Estimates, from a fitted model

# ML-estimated thermal conductivity [W/(cm K)]; ML-estimated formation energy [eV atom⁻¹]
VLi(PSe3)2, 0.018 -0.59
I2O7, 0.056 -0.14
Sr1.4Ca0.6ZnO3, 0.019 -2.69
CoAs0.75P2.25, 0.18 -0.40
NiRu2P2, 0.14 -0.57
CrSnTe3, 0.012 -0.31
AlAsSe3, 0.013 -0.56
P21/c BeV2O6, 0.043 -2.46
MnAsS, 0.046 -0.60
Mn2MgAs2, 0.045 -0.53
Nb4SnTe4, 0.013 -0.47
BaBiTe2.87Se0.13, 0.0052 -0.90
YbZn2Bi2, 0.019 -0.41
P63 LiBrO3, 0.015 -0.74
Hf0.852Sm0.148O1.926, 0.022 -3.83
SrDyPbS3F, 0.010 -2.19